Machine-learning estimates, not calculations

surrogate r2SCAN+rVV10 predicts that P-6m2 MoP(10-11) on P-6m2 LiPd(0001) has an interfacial work of separation of 2.99 J m-2. surrogate r2SCAN+rVV10 gives P41212 Ti5Si4(101) on Cmce KO(010) (remark: this method failed a lab check: work of separation) an interfacial work of separation of 0.73 J m-2. surrogate r2SCAN+rVV10 gives the cubic ZnS (111)B/GaP (111)B interface an interfacial work of separation of 1.26 J m-2. surrogate r2SCAN+rVV10 gives P-3m1 CaCd2P2(0001) on P-3m1 CaMg2Bi2(0001) an interfacial work of separation of 1.01 J m-2. surrogate r2SCAN+rVV10 predicts that the SrZnF4 (001)/Bi2TeO5 (100) interface has an interfacial work of separation of 0.62 J m-2. surrogate r2SCAN+rVV10 gives the CoPt (001)/LaGa2 (10-12) interface an interfacial work of separation of 3.39 J m-2. surrogate r2SCAN+rVV10 predicts that the TaRuSb (100)/SrTiO3 (100) interface has an interfacial work of separation of 1.61 J m-2. surrogate r2SCAN+rVV10 gives the Cr3C2 (001)/PdGe (011) interface an interfacial work of separation of 2.8 J m-2. surrogate r2SCAN+rVV10 gives Fm-3m PtIn2(111) on P63mc Ru7B3(0001) an interfacial work of separation of 2.92 J m-2. surrogate r2SCAN+rVV10 gives the HgPo (100)/PbS (100) interface (remark: this method failed a lab check: work of separation) an interfacial work of separation of 0.7 J m-2. surrogate r2SCAN+rVV10 gives the CoB (210)/YSe (100) interface an interfacial work of separation of 2.42 J m-2. surrogate r2SCAN+rVV10 gives Ta(110) on Ti-ended Ti5Si3(10−11) (Mn5Si3 structure) (remark: this method has passed no lab check, and failed one on pairs that react) an interfacial work of separation of 4.12 J m-2. surrogate r2SCAN+rVV10 predicts that the MgAg (110)/SrMg (110) interface has an interfacial work of separation of 1.45 J m-2. surrogate r2SCAN+rVV10 gives the CeO2 (111)/SrCaGe (100) interface an interfacial work of separation of 1.13 J m-2. surrogate r2SCAN+rVV10 gives the DyH2 (111)/SrS2 (001) interface (remark: this method failed a lab check: work of separation) an interfacial work of separation of 1.77 J m-2. surrogate r2SCAN+rVV10 gives the TiTc (100)/Cs (100) interface an interfacial work of separation of 1.02 J m-2. surrogate r2SCAN+rVV10 gives the ThRh3 (100)/NbAu2 (10-10) interface an interfacial work of separation of 5.55 J m-2. surrogate r2SCAN+rVV10 gives the VB2 (10-11)/fcc Co (110) interface an interfacial work of separation of 3.87 J m-2. surrogate r2SCAN+rVV10 predicts that the Ni3Si (110)/Ti2Se (110) interface has an interfacial work of separation of 4.47 J m-2. surrogate r2SCAN+rVV10 predicts that the SrHg (111)/KPrTe2 (0001) interface (remark: this method failed a lab check: work of separation) has an interfacial work of separation of 0.57 J m-2. surrogate r2SCAN+rVV10 gives the SrBi2O4 (100)/Cu2CdSiTe4 (103) interface an interfacial work of separation of 0.37 J m-2. surrogate r2SCAN+rVV10 predicts that R-3m LiPb(01-12) on P212121 GeF2(101) (remark: this method failed a lab check: work of separation) has an interfacial work of separation of 0.59 J m-2. surrogate r2SCAN+rVV10 predicts that the Ra (100)/trigonal La2O3 (01-11) interface (remark: this method failed a lab check: work of separation) has an interfacial work of separation of 0.49 J m-2. surrogate r2SCAN+rVV10 predicts that the Ru4Si3 (001)/Au2O3 (010) interface (remark: this method failed a lab check: work of separation) has an interfacial work of separation of 3.74 J m-2. surrogate r2SCAN+rVV10 predicts that the Ba (110)–TiAl-ended Ti3AlN (111) (antiperovskite type) interface (remark: this method has passed no lab check, and failed one on pairs that react) has an interfacial work of separation of 1.73 J m-2. surrogate r2SCAN+rVV10 predicts that the Sn (101)/CsS (010) interface (remark: this method failed a lab check: work of separation) has an interfacial work of separation of 0.41 J m-2. surrogate r2SCAN+rVV10 gives the Cu3Au (100)/MgS (100) interface (remark: this method failed a lab check: work of separation) an interfacial work of separation of 1.09 J m-2. surrogate r2SCAN+rVV10 predicts that the hexagonal MoS2 (0001)/CdTe (111)A interface has an interfacial work of separation of 0.28 J m-2. surrogate r2SCAN+rVV10 predicts that the Mo (100)/PdS (101) interface (remark: this method failed a lab check: work of separation) has an interfacial work of separation of 3.93 J m-2. surrogate r2SCAN+rVV10 gives the IrO2 (101)/Ti3AlN (100) interface an interfacial work of separation of 4.83 J m-2. surrogate r2SCAN+rVV10 predicts that Fm-3m Cu(111) on P63/mmc Nb2AlC(0001) has an interfacial work of separation of 4.34 J m-2. surrogate r2SCAN+rVV10 gives the LaCu2 (10-10)/ZrSi2 (001) interface an interfacial work of separation of 3.2 J m-2.